Surrogate-model predictions for possibly hypothetical materials

crystal, symmetry, functional, atomic volume [Å3/atom]
C12H14CoN4O5Se2, P-1, ML-r²SCAN+rVV10, 10